Estimates, from a fitted model

Columns: ML-estimated fundamental gap [electron-volts]; ML-estimated dielectric constant; ML-estimated volume per atom [Å^3]
Zr0.89Cu0.11O2 (zirconium copper oxide), 3.2 20.8 11.62
R3c Na2Sr0.95Ba0.05SnS4, 3.2 11.7 24.5
K2In2SnS6, 2.6 9.9 27.3
Sr0.3NaErCd0.7S3, 3.2 12.8 22.9
Cd3(B25C4)2, 2.2 10.9 7.98
CeBr4O12, 3.5 8.9 15.55
ZnAg2Sn0.43Ge0.57S4, 2.2 8.9 22.0
CoBrO4, 2.4 7.0 14.18
GdZn0.45Fe2.55B4Te12, 0.57 16.3 25.2
ScLiP2S6, 2.6 9.6 21.6
Mo0.2W0.8S2 (molybdenum tungsten sulfide), 2.1 11.4 17.73
CsAsSe6, 1.7 10.6 30.8
YCsGeSe4, 2.3 10.7 30.9
Cu4TiS4, 1.5 9.9 17.38
Lu1.3Sc0.7O3, 5.8 13.3 13.26
BiTlTeS, 0.18 119 30.3
VIO, 1.7 9.2 20.6
Ca3FeTe4 (calcium iron telluride), 1.4 15.5 30.0
CsEuMnSe4, 0.78 11.3 30.1
Tl2MnSb2Se5, 0.9 49.3 27.3
Fe2SI2O11, 2.3 11.6 13.77
Er0.49Dy0.51Sb0.4Te2, 0.41 33.1 31.0
Na2RbAlF6 (sodium rubidium aluminum fluoride), 10.2 6.5 13.74
ZnVSO, 1.6 11.6 13.58
Bi6Cd3O10I, 2.5 25.1 18.20
Cd2V1.95Ta0.05O7 (cadmium vanadium tantalum oxide) (C2/m), 2.9 11.5 13.85
calcium phosphide (Ca3P2), 1.7 13.9 27.0
LiEuCr2O8 (lithium europium chromium oxide), 1.9 9.4 13.40
Lu0.4Pr0.6VO4, 3.4 11.6 13.97
Rb2KScI6, 2.8 6.9 44.2
NaZrCuS3, 1.5 30.9 19.49
BaCu1.88K0.12SnS4, 2.0 11.2 23.3